All results below come from a machine-learned surrogate that estimates what the named method would give; none is a calculation or measurement. Some random noise has been added.

For selenium incorporated on the oxygen sublattice adjacent to gold at an interstitial site in alpha-quartz SiO2, ML-predicted DFT-HSE06 gives the E_bind (> 0 is attractive) for neutral pair from neutral constituents as about 0.6 eV.
Within the ML-predicted DFT-HSE06 approximation, the binding energy (positive if they attract) (between neutral defects) for the Co-S pair (Co_i–S_i) in orthorhombic disilicon dinitride oxide (Si2N2O) (#36) takes the value 3.93 eV.
The pair binding energy (positive = bound) for neutral defects obtained with ML-predicted DFT-HSE06 for the F-Hf pair (F$_\text{O}$–Hf$_\text{Sn}$) in α-SnO is about -0.2 eV.
Turning to the Sr_La–Pd_i complex in rhombohedral LaAlO3, the ML-predicted DFT-HSE06 pair binding energy (energy released on pairing) for neutral defects amounts to 4.60 eV.
